Estimated by a model fitted to DFT

ML-estimated HSE run on zinc-blende ZnTe, Ag-for-Zn substitution complexed with a vanadium interstitial (remark: shallow levels aren't counted) finished: trap level Et − Ev (0/−) = 2.12 eV
surrogate HSE run on diamond cubic Si, Cr–Cu complex (Cr_i–Cu_i) (remark: shallow levels aren't counted) finished: trap level Et − Ev (+/0) = 1.07 eV
ML-HSE run on β-Si3N4 in No. 176, S–vacancy complex (S_N–Vac_Si) (remark: shallow levels aren't counted) finished: trap level Et − Ev (+/0) = 0.69 eV
ML-estimated HSE run on zinc-blende SiGe, Ag–Co complex (Ag_Si–Co_i), ordered alloy (remark: shallow levels aren't counted) finished: trap level Et − Ev (0/−) = 0.57 eV
ML-estimated HSE run on α-Al2O3 in No. 167, Fe–Ga complex (Fe_Al–Ga_Al) (remark: shallow levels aren't counted) finished: trap level Et − Ev (0/−) = 4.24 eV
surrogate HSE run on 2H-WSe2, Be–Ta complex (Be_W–Ta_W) (remark: shallow levels aren't counted) finished: trap level Et − Ev (0/−) = 0.22 eV
ML-estimated HSE run on 4H-SiC in No. 186, B–In complex (B_C–In_Si) (remark: shallow levels aren't counted) finished: trap level Et − Ev (0/−) = 1.12 eV
surrogate HSE run on zinc-blende GaAs, O-for-As substitution complexed with a vanadium interstitial (remark: shallow levels aren't counted) finished: trap level Et − Ev (+/0) = 0.64 eV
ML-HSE run on α-Ge, As–Li complex (As_Ge–Li_i) (remark: shallow levels aren't counted) finished: trap level Et − Ev (2+/0) = 0.56 eV
ML-HSE run on hexagonal La2O3, Ti–Co complex (Ti_La–Co_i) (remark: shallow levels aren't counted) finished: trap level Et − Ev (0/−) = 4.48 eV
ML-estimated HSE run on monoclinic ZrO2, La–Re complex (La_Zr–Re_Zr) (remark: shallow levels aren't counted) finished: trap level Et − Ev (3+/2+) = 0.23 eV
ML-estimated HSE run on rutile GeO2, Na–Zn complex (Na_Ge–Zn_Ge) (remark: shallow levels aren't counted) finished: trap level Et − Ev (+/0) = 0.55 eV
ML-estimated HSE run on tetragonal rutile SnO2, Cl–F complex (Cl_i–F_i) (remark: shallow levels aren't counted) finished: trap level Et − Ev (2+/+) = 0.18 eV
surrogate HSE run on monoclinic HfO2 in No. 14, In–Nb complex (In_Hf–Nb_Hf) (remark: shallow levels aren't counted) finished: trap level Et − Ev (0/−) = 4.02 eV
surrogate HSE run on h-BN in P63/mmc, C on N's site next to interstitial Cl (remark: shallow levels aren't counted) finished: trap level Et − Ev (+/0) = 0.81 eV
estimated HSE run on α-quartz SiO2 in P3221, Sn on Si's site next to Sr on Si's site (remark: shallow levels aren't counted) finished: trap level Et − Ev (−/2−) = 3.48 eV
ML-estimated HSE run on 2H-WS2 in P63/mmc, O on S's site next to interstitial Cu (remark: shallow levels aren't counted) finished: trap level Et − Ev (+/0) = 1.23 eV
ML-predicted HSE run on cubic Sc2O3, As–Ga complex (As_O–Ga_O) (remark: shallow levels aren't counted) finished: trap level Et − Ev (2−/3−) = 5.18 eV
surrogate HSE run on β-Ga2O3, F–Te complex (F_O–Te_O) (remark: shallow levels aren't counted) finished: trap level Et − Ev (5+/3+) = 0.6 eV
ML-estimated HSE run on CaF2 in Fm-3m, B on Ca's site next to Mn on Ca's site (remark: shallow levels aren't counted) finished: trap level Et − Ev (2+/+) = 3.14 eV
ML-HSE run on ZrHfO4 in No. 7, Ti–Cu complex (Ti_Hf–Cu_i), ordered alloy (remark: shallow levels aren't counted) finished: trap level Et − Ev (−/2−) = 5.13 eV
estimated HSE run on Si2N2O in No. 36, B–Ti complex (B_Si–Ti_Si) (remark: shallow levels aren't counted) finished: trap level Et − Ev (+/0) = 0.31 eV
ML-HSE run on wurtzite GaN, As–W complex (As_Ga–W_Ga) (remark: shallow levels aren't counted) finished: trap level Et − Ev (3+/2+) = 1.69 eV
surrogate HSE run on rhombohedral AlLaO3 in No. 167, Hf–P complex (Hf_Al–P_O) (remark: shallow levels aren't counted) finished: trap level Et − Ev (8+/6+) = 0.64 eV